Within ML-r2SCAN+rVV10 with HSE06 band edges, R-3m RbSmS2(0001) on Fm-3m CeO2(110) (remark: 4f levels left out) is found to have a valence band offset E$_{v}$(RbSmS$_{2}$) − E$_{v}$(CeO$_{2}$) of 2.13 eV.

Within ML-r2SCAN+rVV10, CuPd (110) deposited on VB (101) (remark: this method failed a lab check) is found to have an interface separation energy of 3.87 J/m².

Within ML-r2SCAN+rVV10, monolayer WSi2N4 on TaC(100) is found to have an energy per unit area to separate the interface into unrelaxed slabs of 0.44 J/m².

the In$_{0.25}$Ga$_{0.75}$As$_{0.4375}$P$_{0.5625}$–Al$_{0.75}$Ga$_{0.25}$As$_{0.625}$Sb$_{0.375}$ heterointerface (substrate: In$_{0.1875}$Al$_{0.25}$Ga$_{0.5625}$As(110)) was studied in ML-HSE06+SOC (remark: this method failed a lab check), where its conduction band offset E$_{c}$(Al$_{0.75}$Ga$_{0.25}$As$_{0.625}$Sb$_{0.375}$) − E$_{c}$(In$_{0.25}$Ga$_{0.75}$As$_{0.4375}$P$_{0.5625}$) equals 0.30 eV.

amorphous TeSiTiO$_{x}$ (Te:Si:Ti = 51:38:11) was studied in ML-r2SCAN+rVV10 (remark: a learned potential made the glass), where its formation energy per atom equals -2.01 eV atom⁻¹.

AlN$_{2}$Ti$_{4}$Tl (space group P$\bar{3}$m1) was studied in ML-r²SCAN, where its shear modulus μ equals 105 GPa.

pyrochlore O$_{7}$Pb$_{2}$Pr$_{2}$ was studied in ML-r²SCAN (remark: without LO-TO splitting), where its ω$_{max}$(Γ) equals 607 cm^-1.

Within ML-r²SCAN, ordered Mg$_{2}$Ge$_{0.5}$Si$_{0.5}$ (space group R$\bar{3}$m) (at 300 K) is found to have a κ$_{L}$ (isotopically pure) of 7.5 W/(m K).

Within ML-r²SCAN, Mg5Cd3SeS7 (space group Cm) (at 300 K) is found to have a κ$_{L}$ (isotopically pure) of 7.0 W/(m K).

Li4NiPtO6 (space group C2) was studied in ML-PBEsol+U, where its static dielectric constant equals 17.8.

Within ML-r²SCAN, a neutral vacant Li site in Ce$_{3}$Li$_{2}$Os$_{6}$Zr (space group C2/m) (Li-rich) is found to have an E$_{form}$ of 1.21 eV.

A (0 2 1)-oriented surface of CoTe$_{3}$ (space group Cmcm) was studied in ML-r2SCAN+D4, where its work function equals 4.87 eV.

Within ML-r²SCAN, an amorphous SiO$_{2}$/HfO$_{2}$ stack with an oxide layer whose cations are 50% indium and 50% titanium (remark: a learned potential made the glass; this method failed a lab check; the HfO2 is largely crystalline) is found to have a gate threshold voltage shift of -0.092 V.

Ir$_{3}$Si (001)/SnO (001) was studied in ML-r2SCAN+rVV10 with HSE06 band edges (remark: this method failed a lab check), where its n-type Schottky barrier height equals -0.07 eV.

Interstitial H in GeInO$_{3}$ (space group P$\bar{3}$1m) was studied in ML-HSE06 (remark: further charges may be stable), where its (+/0) defect level above the top of the valence band equals 2.79 eV.

A (1 0 0)-oriented surface of CaIrSi (space group Pnma) was studied in ML-r²SCAN, where its work function equals 2.42 eV.

Cr2FePt9 (space group P4/mmm) was studied in ML-r²SCAN, where its predicted electronic band gap equals 0.00 eV.

Within ML-r²SCAN, CdZnTe$_{2}$ (110) contacted by VNi$_{3}$ is found to have an interfacial energy of 1.22 J/m².

P6/mmm LaZn5(10-10) on I-42d ZnSnAs2(100) was studied in ML-r2SCAN+rVV10 with HSE06 band edges (remark: this method failed a lab check), where its n-type Schottky barrier height equals 0.19 eV.

O$_{9}$Sr$_{3}$W$_{2}$ (space group C2/c) was studied in ML-HSE06, where its electronic part of the relative permittivity (ε$_{el}$) equals 4.12.

Ac diffusion via vacancies in Ac$_{2}$MoO$_{6}$ (space group P2$_{1}$/c) (ion charge: 3, path: the easiest) was studied in ML-HSE06 on a learned potential's paths, where its migration barrier equals 1.42 eV.

Within ML-r2SCAN+rVV10, a (0001)-oriented surface of As$_{2}$Ba$_{11}$Ca$_{4}$Sb$_{13}$ (space group P3m1) is found to have a surface energy per unit area of 0.50 J/m².

Within ML-r²SCAN, Ta alloyed with Tc (T = 700 K) is found to have a free energy of grain boundary segregation of -0.18 eV.

Within ML-r²SCAN, AsFMgSr (space group P4/nmm) is found to have a static dielectric constant of 13.1.